Calculated results with some random noise added

HfO2 [Pca21], F_O substitutional defect next to Al occupying one Hf site | approximate HSE06 | binding energy for Al_Hf(0) + F_O(+1) → Al_Hf–F_O(+1) 0.16 eV